Machine-learning estimates, not calculations

Q: What does ML-estimated r2SCAN+rVV10 give for TmAu(110) on top of ZnGa₂O₄(110) (remark: this method failed a lab check: work of separation)?
A: The work of separation per unit area is 2.5 J m-2.

Task: estimate the ML-estimated r2SCAN+rVV10 result for Pt₃Te₄(0001) on top of PbBrF(001) (remark: this method failed a lab check: work of separation).
Answer: work of separation per unit area 0.2 J m-2

Task: estimate the ML-estimated r2SCAN+rVV10 result for Ru₂Si(001) on top of LiPd(101̄0).
Answer: work of separation per unit area 3.7 J m-2

Task: estimate the ML-estimated r2SCAN+rVV10 result for TaAs(103) on top of Pt₂Si(101).
Answer: work of separation per unit area 2.1 J m-2

Q: What does ML-estimated r2SCAN+rVV10 give for Rh(110) on top of GaSb(110) (remark: this method failed a lab check: work of separation)?
A: The work of separation per unit area is 3 J m-2.

Task: estimate the ML-estimated r2SCAN+rVV10 result for IrGe₄(101̄1) on top of AlSb(100) (remark: this method failed a lab check: work of separation).
Answer: work of separation per unit area 1.3 J m-2

Task: estimate the ML-estimated r2SCAN+rVV10 result for NaI(100) on top of Te₂SO₇(010).
Answer: work of separation per unit area 0.2 J m-2

Task: estimate the ML-estimated r2SCAN+rVV10 result for Mo(110) on top of Pd(100).
Answer: work of separation per unit area 5 J m-2

Task: estimate the ML-estimated r2SCAN+rVV10 result for Cu₂SnTe₃(101) on top of cubic ZrO₂(111) (remark: this method failed a lab check: work of separation).
Answer: work of separation per unit area 0.5 J m-2

Q: What does ML-estimated r2SCAN+rVV10 give for Pt₂Ge(101̄0) on top of ZnGeN₂(100) (remark: this method failed a lab check: work of separation)?
A: The work of separation per unit area is 2.3 J m-2.

Q: What does ML-estimated r2SCAN+rVV10 give for TiAl(110) on top of MnF₂(100) (remark: this method failed a lab check: work of separation)?
A: The work of separation per unit area is 1.5 J m-2.

Task: estimate the ML-estimated r2SCAN+rVV10 result for Ba₂OTe(001) on top of CsF(110).
Answer: work of separation per unit area 0.3 J m-2

Q: What does ML-estimated r2SCAN+rVV10 give for CsAu(110) on top of ZrSiO₄(100)?
A: The work of separation per unit area is 0.7 J m-2.

Task: estimate the ML-estimated r2SCAN+rVV10 result for Pd₃S(001) on top of ZrCoBi(110) (remark: this method failed a lab check: work of separation).
Answer: work of separation per unit area 2.4 J m-2

Q: What does ML-estimated r2SCAN+rVV10 give for LaMg(110) on top of Li₂S(110) (remark: this method failed a lab check: work of separation)?
A: The work of separation per unit area is 1 J m-2.

Q: What does ML-estimated r2SCAN+rVV10 give for Y₃Ge₅(001) on top of ZnCl₂(010) (remark: this method failed a lab check: work of separation)?
A: The work of separation per unit area is 0.7 J m-2.

Q: What does ML-estimated r2SCAN+rVV10 give for R-3m Bi2GeTe4(0001) on P63/mmc SrCuAs(11-20)?
A: The work of separation per unit area is 0.6 J m-2.

Q: What does ML-estimated r2SCAN+rVV10 give for Ag(111) on RuSi(110) (caesium chloride structure) (remark: this method has passed no lab check, and failed one on pairs that react)?
A: The interface separation energy is 2.3 J m-2.

Task: estimate the ML-estimated r2SCAN+rVV10 result for TaB₂(101̄1) on top of PbSe(110) (remark: this method failed a lab check: work of separation).
Answer: work of separation per unit area 1.1 J m-2

Task: estimate the ML-estimated r2SCAN+rVV10 result for Pm-3m YbHg(100) on R-3m Bi2Te2S(0001) (remark: this method failed a lab check: work of separation).
Answer: work of separation per unit area 1.9 J m-2

Task: estimate the ML-estimated r2SCAN+rVV10 result for hexagonal CuAlO₂(101̄0) on top of GeS(100).
Answer: work of separation per unit area 0.4 J m-2

Task: estimate the ML-estimated r2SCAN+rVV10 result for an AgMg(110)/C49-structured TiSi₂(010) stack (remark: this method has passed no lab check, and failed one on pairs that react).
Answer: interface separation energy 2.1 J m-2

Q: What does ML-estimated r2SCAN+rVV10 give for GaF₃(101̄4) on top of Cu₃TaTe₄(110)?
A: The work of separation per unit area is 0.7 J m-2.

Task: estimate the ML-estimated r2SCAN+rVV10 result for Pm-3m TiRu(111) on Cmce CoGe2(201).
Answer: work of separation per unit area 3.9 J m-2